tetragonal Ru$_{5}$SiAs (space group P4/mmm) by ML-r2SCAN meta-GGA => reflectance (650 nm) 62 %
tetragonal Ni$_{12}$AgAl$_{3}$ (space group P4/mmm) by ML-r2SCAN meta-GGA => reflectance (650 nm) 67 %
La3Cu2In7 (space group Cmmm) by ML-r2SCAN meta-GGA => reflectance (650 nm) 59 %
rhombohedral Ba$_{2}$In$_{3}$Ga$_{9}$Si$_{3}$Au$_{2}$ (space group R3) by ML-r2SCAN+rVV10 => reflectance (650 nm) 64 %
monoclinic LaAgSi (space group P2$_{1}$/c) by ML-r2SCAN meta-GGA => reflectance (650 nm) 49 %
Ti2Sn4C3O6 (space group Cmmm) by ML-r2SCAN+rVV10 => reflectance (650 nm) 35 %
monoclinic Ca$_{3}$YIn$_{4}$Co$_{8}$ (space group Cm) by ML-r2SCAN meta-GGA => reflectance (650 nm) 55 %
tetragonal Co$_{3}$As$_{2}$ (space group P-4m2) by ML-r2SCAN meta-GGA => reflectance (650 nm) 55 %
orthorhombic Ho$_{2}$InSe (space group Cmcm) by ML-r2SCAN meta-GGA => reflectance (650 nm) 48 %
orthorhombic MnZr$_{2}$N$_{3}$ (space group Immm) by ML-r2SCAN meta-GGA => reflectance (650 nm) 40 %
rhombohedral Ge$_{2}$V$_{3}$Fe (space group R-3m) by ML-r2SCAN meta-GGA => reflectance (650 nm) 58 %
SrNiInAs (space group Cmcm) by ML-r2SCAN meta-GGA => reflectance (650 nm) 49 %
tetragonal HfPd$_{5}$Fe (space group P4/mmm) by ML-r2SCAN meta-GGA => reflectance (650 nm) 56 %
tetragonal Ra$_{6}$La$_{4}$Cu$_{3}$Au$_{3}$N$_{6}$ (space group P4/mmm) by ML-r2SCAN+rVV10 => reflectance (650 nm) 29 %
triclinic Ag$_{2}$Zn$_{2}$Ge$_{5}$ (space group P-1) by ML-r2SCAN meta-GGA => reflectance (650 nm) 60 %
TiZn3 (space group P63/mmc) by ML-r2SCAN meta-GGA => reflectance (650 nm) 52 %